Estimated by a model fitted to DFT

compound; space group; case; theory; remark; result
gallium monoarsenide (GaAs); -; (Se_As + O_As) complex; ML-HSE06 hybrid DFT; -; binding energy of the complex (Fermi level at the valence band maximum, isolated defects minus complex) -0.15 eV
hexagonal boron nitride; -; (Sr_B + Be_B) complex; ML-predicted HSE06 hybrid DFT; -; binding energy of the complex (Fermi level at the valence band maximum, isolated defects minus complex) 1.88 eV
aluminium oxide (Al2O3); R-3c; diffusion of the Lu_Al-V_Al complex, corundum, -3 charge state; ML-estimated r2SCAN meta-GGA; -; migration barrier 2.56 eV
low quartz (silicon(IV) oxide); -; (N_O + Al_Si) complex; ML-estimated HSE06 hybrid DFT; -; binding energy of the complex (Al_Si′ + N_O^{×} → (Al_Si–N_O)′, isolated defects minus complex) -0.15 eV
cubic indium sesquioxide; -; (O_i + F_O) complex; ML-predicted HSE06 hybrid DFT; -; binding energy of the complex (F_O^{•} + O_i^{•} → (F_O–O_i)^{••}, isolated defects minus complex) -0.33 eV
yttrium oxide fluoride (YOF); R-3m; diffusion of interstitial Sn, rhombohedral, +2 charge state; estimated r2SCAN meta-GGA; -; migration barrier 2.06 eV
4H-carborundum; P63mc; (Sn_Si + P_C) complex; ML-predicted HSE06 hybrid DFT; -; binding energy of the complex (neutral defects, isolated defects minus complex) -0.24 eV
yttrium aluminium garnet (Y3Al5O12); Ia-3d; diffusion of interstitial Fe, garnet, +2 charge state; ML-estimated HSE06 hybrid DFT; -; migration barrier 0.76 eV
beta-gallia; -; (Si_Ga + Ca_Ga) complex; estimated HSE06 hybrid DFT; shallow levels aren't counted; (1+/0) level relative to the valence band maximum 0.53 eV
monoclinic zirconium oxide; P21/c; (H_i + As_Zr) complex; estimated HSE06 hybrid DFT; -; binding energy of the complex (As_Zr^{•} + H_i^{•} → (As_Zr–H_i)^{••}, isolated defects minus complex) 0.26 eV
wurtzite AlN; P63mc; vacancy of Al next to interstitial N; surrogate HSE06 hybrid DFT; -; binding energy of the complex (V_Al^{×} + N_i^{•} → (V_Al–N_i)^{•}, isolated defects minus complex) 3.82 eV
indium gallium zinc oxide (InGaZnO4); P2/m; (Sn_Ga + Ga_O) complex, ordered alloy; ML-predicted HSE06 hybrid DFT; -; binding energy of the complex (Ga_O^{•} + Sn_Ga^{•} → (Ga_O–Sn_Ga)^{••}, isolated defects minus complex) -0.06 eV
fluorite calcium difluoride; -; (Si_Ca + Be_Ca) complex; estimated HSE06 hybrid DFT; -; binding energy of the complex (Be_Ca^{×} + Si_Ca^{×} → (Be_Ca–Si_Ca)^{×}, isolated defects minus complex) 1.22 eV
2H-tungsten(IV) selenide; P63/mmc; (Na_i + K_W) complex; ML-estimated HSE06 hybrid DFT; shallow levels aren't counted; (2-/3-) level relative to the valence band maximum 1.13 eV
titanium(IV) oxide (TiO2); P42/mnm; diffusion of interstitial Fe, rutile, +2 charge state; ML-predicted HSE06 hybrid DFT; -; migration barrier 1.38 eV
α-tin(II) oxide; -; (Te_O + Te_O) complex; estimated HSE06 hybrid DFT; -; binding energy of the complex (Te_O^{×} + Te_O^{×} → (Te_O–Te_O)^{×}, isolated defects minus complex) 0.12 eV